Values estimated by a neural network for materials that may not exist.

Hf2Si/InGaAs2 (001) | ML-r2SCAN meta-GGA | γ_int: 0.36 J/m^2
HfZn2 on CdTe(001) | ML-r2SCAN meta-GGA | γ_int: 0.46 J/m^2
ScRh3/BP (001) | ML-r2SCAN meta-GGA | γ_int: 0.52 J/m^2
Pd2Si/BP (110) | ML-r2SCAN meta-GGA | γ_int: 1.94 J/m^2
LaH2/AlGaN2 (10-10) | ML-r2SCAN meta-GGA | γ_int: 0.46 J/m^2
Nb3Pt/GaN (0001) | ML-r2SCAN meta-GGA | γ_int: 0.96 J/m^2
Ti2Cu3/β-Ga2O3 (100) | ML-r2SCAN meta-GGA | γ_int: -2.56 J/m^2
YZn12/ZnO (0001) | ML-r2SCAN meta-GGA | γ_int: -0.19 J/m^2
NbAl3/InGaAs2 (110) | ML-r2SCAN meta-GGA | γ_int: 1.24 J/m^2
Mg2Cu/GaAs (100) | ML-r2SCAN meta-GGA | γ_int: 0.25 J/m^2
ZrCo/Cd2SeTe (001) | ML-r2SCAN meta-GGA | γ_int: 0.01 J/m^2
ScNi2Ga/Si (111) | ML-r2SCAN meta-GGA | γ_int: -0.31 J/m^2
ZrGe/β-Ga2O3 (-201) | ML-r2SCAN meta-GGA | γ_int: -2.64 J/m^2
WB2 on α-Ga2O3(0001) | ML-r2SCAN meta-GGA | γ_int: 0.81 J/m^2
PtBi/GaSb (100) | ML-r2SCAN meta-GGA | γ_int: 0.31 J/m^2
Ta2Si/BP (001) | ML-r2SCAN meta-GGA | γ_int: 1.78 J/m^2
MoSi2 on ZnTe(001) | ML-r2SCAN meta-GGA | γ_int: 2.13 J/m^2
IrSn on AlGaN2(000-1) | ML-r2SCAN meta-GGA | γ_int: 2.05 J/m^2
K/AlGaSb2 (001) | ML-r2SCAN meta-GGA | γ_int: -0.75 J/m^2
IrSn2/c-BN (001) | ML-r2SCAN meta-GGA | γ_int: 4.89 J/m^2
Fe/c-BN (110) | ML-r2SCAN meta-GGA | γ_int: 5.07 J/m^2
Y5Si3/c-BN (001) | ML-r2SCAN meta-GGA | γ_int: 2.82 J/m^2
ErSb/GaN (000-1) | ML-r2SCAN meta-GGA | γ_int: 0.65 J/m^2
BaSi on AlN(0001) | ML-r2SCAN meta-GGA | γ_int: 1.73 J/m^2